formula, symmetry, theory, result
La3MgSc2N5, Pba2, ML-r2SCAN, plasma energy in r2SCAN 2.0 eV
ordered Ti0.5Zr0.5C, "P4/mmm, tetragonal", "ML-r²SCAN, from the Fermi surface", mean plasma frequency 3.6 eV